Rough figures, taken from calculations and perturbed at random.

The approximate r2SCAN with HSE06 band edges data give the barrier height Φ_Bn for lanthanum monosulfide deposited on α-Ga₂O₃(0001) (remark: this method failed its lab check) as about 0.23 eV.
Our approximate r2SCAN+rVV10 with HSE06 band edges estimate of the barrier height Φ_Bn for the hafnium ditelluride–zirconium trisulfide monolayer interface (remark: this method failed a lab check: a barrier's change between two contacts, against spectra) is 0.3 eV.
For nickel monosilicide deposited on silicon(110), with Ca segregation (remark: this method failed its lab check), the barrier height Φ_Bn expected from approximate r2SCAN with HSE06 band edges is 0.40 eV.
With approximate r2SCAN+rVV10 with HSE06 band edges, the barrier height Φ_Bn for P63/mmc Ti2GaC(0001) on P3221 SiO2(10-10) (remark: this method failed a lab check: a barrier's change between two metals on one substrate) is about 2.2 eV.
For the barrier height Φ_Bn of Fm-3m Pd(100) on I4/mmm Ba2ZrS4(001) (remark: this method failed a lab check: a barrier's change between two metals on one substrate), approximate r2SCAN+rVV10 with HSE06 band edges yields 0.13 eV.
Within approximate r2SCAN with HSE06 band edges, the barrier height Φ_Bn for Lu₅Si₃ deposited on 6H-SiC(0001) (remark: this method failed its lab check) comes to about 1.27 eV.
Approximate r2SCAN+rVV10 with HSE06 band edges predicts the barrier height Φ_Bn for Zn(0001) on ThO2(111) (fluorite structure) to be about 2.68 eV.
We consider magnesium deposited on boron phosphide (001) (remark: this method failed a lab check: a barrier's change between two contacts on one III–V crystal; this method failed a lab check: a barrier's change between two nitrides or other such compounds on Si or Ge), for which the approximate r2SCAN with HSE06 band edges barrier height Φ_Bn is 0.6 eV.
For the barrier height Φ_Bn of tungsten mononitride deposited on silicon(111) (remark: this method failed its lab check), approximate r2SCAN with HSE06 band edges yields 0.8 eV.
At the approximate r2SCAN+rVV10 with HSE06 band edges level, the barrier height Φ_Bn for α-Cr₂O₃(101̄1) contacted by cubic lanthanum tristannide (100) (remark: this method failed a lab check: a barrier's change between two metals on one substrate) is 2.1 eV.
We report the approximate r2SCAN with HSE06 band edges barrier height Φ_Bn for Er2Pt on β-Ga2O3(100) (remark: this method failed its lab check; 4f levels left out) as 0.1 eV.
At the approximate r2SCAN with HSE06 band edges level, the barrier height Φ_Bn for PdBi2 on AlSb(001) (remark: this method failed its lab check) is about 1.0 eV.
For a system consisting of Zr₃In deposited on 6H-SiC(0001̄) (remark: this method failed its lab check), the approximate r2SCAN with HSE06 band edges barrier height Φ_Bn is about 0.8 eV.
Approximate r2SCAN+rVV10 with HSE06 band edges predicts the barrier height Φ_Bn for Au(001) on CaO(110) (rock salt structure) to be 2.85 eV.
We consider chromium deposited on SiGe(001), for which the approximate r2SCAN with HSE06 band edges barrier height Φ_Bn is about 0.5 eV.
For Y₃Au₂ deposited on gallium arsenide (001) (remark: this method failed its lab check), we find the approximate r2SCAN with HSE06 band edges barrier height Φ_Bn to be about 0.4 eV.
With approximate r2SCAN with HSE06 band edges, the barrier height Φ_Bn for rhenium monosilicide deposited on silicon(111), with Se segregation (remark: this method failed its lab check) is about 0.37 eV.
For cubic cesium bromide (110) contacted by tetragonal Nb₃B₂(100) (remark: this method failed a lab check: a barrier's change between two metals on one substrate), approximate r2SCAN+rVV10 with HSE06 band edges gives the barrier height Φ_Bn as 1.67 eV.
